{"compound": "crystalline RuVC2 gate electrode on amorphous ZrO2", "method": "ML-r2SCAN meta-GGA", "remark": "a learned potential made the glass", "unrelaxed work of adhesion [J m⁻²]": 1.4}
{"compound": "Ge2SeS", "space_group": "Pmc2_1, #26", "system": "F incorporated on the S sublattice, Δμ at the growth limit of lowest defect ΔH_f", "method": "ML-r²SCAN+rVV10 with HSE06 band edges", "remark": "further charges may be stable", "defect formation energy E^f for a mid-gap Fermi level [eV]": 1.3}
{"compound": "Fm-3m Be2C(111) on I4/mmm Ca4P2O(101)", "method": "ML-r²SCAN+rVV10", "remark": "this method failed a lab check", "work of separation W_sep [J m⁻²]": 0.9}
{"compound": "ErGe2O4Br(102) slab", "space_group": "P4/mmm, #123", "system": "from the bulk band edges", "method": "ML-HSE06 hybrid DFT", "remark": "4f levels left out", "VBM depth below vacuum [eV]": 6.5}
{"compound": "Ni4PdPtRh12", "space_group": "Cmcm", "method": "ML-r2SCAN meta-GGA", "resistivity ρ at 300 K [μΩ cm]": 18}
{"compound": "Ni3Zn2N", "space_group": "Cmmm, #65", "system": "neutral vacant N site, nitrogen-rich environment", "method": "ML-r2SCAN meta-GGA", "defect formation enthalpy ΔH_f [eV]": 0.2}
{"compound": "a-Ge49As24Se18Te9", "method": "ML-r²SCAN+rVV10", "remark": "a learned potential made the glass", "modulus of elasticity [GPa]": 41}
{"compound": "amorphous SiO2/HfO2 gate stack with 3.6×10¹⁴ cations/cm² in its 50% Ce–50% Sn oxide dipole layer", "method": "ML-r2SCAN meta-GGA", "remark": "a learned potential made the glass; this method failed a lab check; the HfO2 is largely crystalline", "ΔV_T [V]": -0.31}
{"compound": "C7H7IO2", "space_group": "P2_1, #4", "method": "ML-HSE06 hybrid DFT", "electronic dielectric constant": 3.0}
{"compound": "Th3Mn2Fe", "space_group": "P4/mmm, #123", "method": "ML-r2SCAN meta-GGA", "bare plasma frequency ω_pl [eV]": 3.8}
{"compound": "a-Ga2O3-In2O3-ZnO-SnO2 (molar ratio 40.8:19.2:22.4:17.6)", "method": "ML-r²SCAN+rVV10", "remark": "a learned potential made the glass", "formation energy [eV/atom]": -1.9}
{"compound": "4H-SiC(0001) with a LaZn overlayer", "method": "ML-r²SCAN with HSE06 band edges", "remark": "this method failed a lab check", "E_c − E_F at the interface [eV]": 1.2}
{"compound": "interface of KSb0.5Ta0.5O3 with PbTi0.5Hf0.5O3, coherently strained to (001)-oriented K0.5Na0.5Nb0.5Sb0.5O3", "method": "an ML model of a dielectric-dependent hybrid + SOC", "remark": "this method failed a lab check", "conduction-band edge of the second layer above that of the first layer [eV]": -0.7}
{"compound": "Mo6H10Cu2N20", "space_group": "P-1", "method": "ML-r²SCAN+rVV10", "hole mass [mₑ]": 4}
{"compound": "Dy6In2N", "space_group": "Fm-3m", "method": "ML-r2SCAN meta-GGA", "rigidity modulus [GPa]": 41}
{"compound": "LaGaCoSn3Hg", "space_group": "P4/nmm, #129", "method": "ML-r2SCAN meta-GGA", "bare plasma frequency ω_pl [eV]": 3.7}
{"compound": "LaTa gate electrode on amorphous ZrO2", "method": "ML-r2SCAN meta-GGA", "remark": "a learned potential made the glass", "unrelaxed work of adhesion [J m⁻²]": 3.4}
{"compound": "MgPd on GaP(001)", "method": "ML-r²SCAN with HSE06 band edges", "remark": "this method failed a lab check", "E_c − E_F at the interface [eV]": 1.2}
{"compound": "EuPt4In(100) slab", "space_group": "F-43m, #216", "method": "ML-r2SCAN meta-GGA", "electron work function [eV]": 3.6}
{"compound": "BaRu2O5(01-11) slab", "space_group": "P-3m1, #164", "method": "ML-DFT (PBEsol)", "γ_surf [J m⁻²]": 0.9}
{"compound": "a-Si0.96Al0.04O1.7N0.19", "method": "ML-r²SCAN with HSE06's shift", "remark": "a learned potential made the glass; this method failed a lab check", "estimated Tauc-plot optical bandgap [eV]": 6.6}
{"compound": "Zn4Bi2Sb2Se11S", "space_group": "R-3, #148", "method": "ML-r²SCAN+rVV10", "estimated E_gap [eV]": 1.1}
{"compound": "CaZn5Al7", "space_group": "Imm2, #44", "method": "ML-r2SCAN meta-GGA", "formation energy per atom [eV/atom]": -0.1}
{"compound": "WCoP", "space_group": "Pnma, #62", "method": "ML-HSE06 hybrid DFT", "estimated E_gap [eV]": 0.0}
{"compound": "Ti5Te4 on GaAs(001)", "method": "ML-r2SCAN meta-GGA", "specific interfacial energy [J m⁻²]": 0.3}
{"compound": "ML SnO/Sb(01-12) interface", "method": "ML-r²SCAN+rVV10", "rigid work of separation [J m⁻²]": 0.3}
{"compound": "Ba4La2Ti3Ta2O18", "space_group": "R-3m, #166", "method": "ML-r2SCAN meta-GGA", "electron effective mass m* [mₑ]": 1.9}
{"compound": "Na2H4Si2O7", "space_group": "Pnma, #62", "method": "ML-r2SCAN meta-GGA", "compression modulus [GPa]": 44}
{"compound": "AuV gate electrode on amorphous HfSiO4", "method": "ML-r2SCAN meta-GGA", "remark": "a learned potential made the glass; this method failed a lab check", "effective work function (EWF) [eV]": 4.5}
{"compound": "Sn3O2Se(110) slab", "space_group": "Cmcm, #63", "method": "ML-r2SCAN meta-GGA", "γ_surf [J m⁻²]": 0.2}
{"compound": "CdB2S4(0001) slab", "space_group": "P-3m1, #164", "system": "from the bulk band edges", "method": "ML-r²SCAN+rVV10", "VBM depth below vacuum [eV]": 5.8}
{"compound": "a-SiO2-Sc2O3-Ta2O5 (molar ratio 78:17.7:4.3)", "method": "an ML model of a learned potential", "ρ [g/cm³]": 3.0}